Learned estimates of DFT results for possibly hypothetical materials (not calculations).

compound & symmetry & case & theory & remark & result \\
\hline
SrCo2O4 & Pnma & interstitial Co, in the growth that favours it most & ML-r2SCAN with HSE06 band edges & further charges may be stable & E$_{form}$ (E$_{F}$ at midgap) 4.7 eV \\
trigonal BiK$_{2}$Se(10$\bar{1}$2) surface & P$\bar{3}$m1, no. 164 & - & ML-r2SCAN+rVV10 & - & E$_{surf}$ 0.3 J/m² \\
body-centered cubic Mo & - & single gold impurity atom & ML-DFT-r2SCAN & - & enthalpy of dissolution of the solute from its elemental form 1.3 eV \\
Y4GaSb3 & P4122 & (110) surface & ML-DFT-r2SCAN & - & DFT-r2SCAN adsorption energy of atomic fluorine -2.5 eV \\
triclinic C$_{15}$H$_{14}$FPO$_{2}$ & P$\bar{1}$, no. 2 & - & ML-r2SCAN+rVV10 & - & CBM effective mass 7 m_e \\
PbZr$_{x}$Ti$_{1-x}$O$_{3}$ (x = 0.25)/KTa$_{x}$Sb$_{1-x}$O$_{3}$ (x = 0.5) on Sr$_{0.5}$Ca$_{0.5}$Zr$_{0.25}$Ti$_{0.75}$O$_{3}$(001) & - & - & an ML model of a dielectric-dependent hybrid with spin–orbit coupling & this method failed a lab check & conduction band lineup (second layer measured from the first layer) 1.3 eV \\
hexagonal Os$_{2}$YSi(10$\bar{1}$2) surface & P6$_{3}$/mmc, no. 194 & - & ML-r2SCAN+rVV10 & - & electron work function 4.0 eV \\
tetragonal BaRb$_{2}$P$_{4}$O$_{12}$ & I$\bar{4}$, no. 82 & - & ML-DFT-HSE06 & - & electronic part of the relative permittivity (ε$_{el}$) 2.3 \\